Source of all values: a machine-learned model estimating the named method's output, not calculations or measurements. Some random noise has been added.

The ML-predicted HSE06 functional places the association energy (energy released on pairing, with all species neutral) for substitutional Ag on the Si site immediately neighbouring the H-on-Si substitution in SiGe at 0.8 eV.
For the Cr_i defect with an extra S atom between lattice sites as its nearest neighbour in SiGe (F-43m), the neutral-pair binding energy (positive when the pair is more stable than its separate neutral parts) expected from ML-predicted HSE06 is 0.6 eV.
The short answer is that the ML-predicted HSE06 binding energy (cost of moving the two defects far apart, all species neutral) for a pair of adjacent defects in SiGe, ordered as zinc blende (the real alloy is random) comprising a single Ag atom replacing Ge and one Zr atom in place of a host Si atom is 1.6 eV.
For a single Sb3GaV defect in Ge (remark: all defects neutral), we find the ML-predicted HSE06 total binding energy to be 5.23 eV.
The value we adopt for the ML-predicted HSE06 neutral-pair binding energy of the 1NN complex of the Li interstitial with the Al interstitial in SiGe, ordered as zinc blende (the real alloy is random) is 1.1 eV.
Based on ML-predicted HSE06, the binding energy (neutral pair relative to its separate neutral parts, positive if bound) for the 1NN complex of one Cl atom in an interstitial position with a vacant lattice site in germanium is estimated at about 2.5 eV.
In ML-predicted HSE06, the association energy (energy released on pairing, with all species neutral) associated with substitutional La on the Ge site and Ca occupying one Ge site side by side in Ge (Fd-3m) is 2.1 eV.
The ML-predicted HSE06 value of the total binding energy (fully separated minus clustered, neutral charge states throughout) for a cluster of one N and two As substituted next to a vacancy in germanium is 4.67 eV.
Modelling Re at a site normally held by Si immediately neighbouring Be at a site normally held by Si in SiGe, ordered as zinc blende (the real alloy is random) with ML-predicted HSE06, one finds that the binding energy (separated minus paired, all defects neutral) is 0.5 eV.
Within the ML-predicted HSE06 approximation, the neutral-interstitial binding energy for an extra vanadium atom between lattice sites trapped by a vacancy whose nearest neighbours include two Se in Ge (Fd-3m) takes the value about 2.34 eV.
In this work, the trapping energy (energy released when the neutral cluster binds one more neutral interstitial) for an extra Cu atom between lattice sites trapped by a cluster of two Mg substituted next to a vacancy in germanium at the ML-predicted HSE06 level is about 1.53 eV.
The table lists the ML-predicted HSE06 interstitial trapping energy (energy before capture minus energy after, neutral charge states throughout) for a vacancy whose nearest neighbours include two C in Ge with H at an interstitial site attached as about 3.43 eV.
In the ML-predicted HSE06 description of the nearest-neighbour configuration of C at an interstitial site and Ga on the Ge sublattice in SiGe, the binding energy (cost of moving the two defects far apart, all species neutral) is about 1.27 eV.
The entry for the first-neighbour pair formed by the Au-on-Si substitution and Ta substituting for Si in silicon records the ML-predicted HSE06 binding energy (separated minus paired, all defects neutral) as 1.2 eV.
This section concerns the nearest-neighbour configuration of the vanadium interstitial and Y substituting for Ge in SiGe, ordered as zinc blende (the real alloy is random), whose pair binding energy (neutral charge states, negative if unbound) in ML-predicted HSE06 is 1.7 eV.
Turning to silicon with a vacancy sitting right next to the Cr_i defect, the ML-predicted HSE06 binding energy (energy released when two neutral defects form a neutral pair) amounts to 3.1 eV.
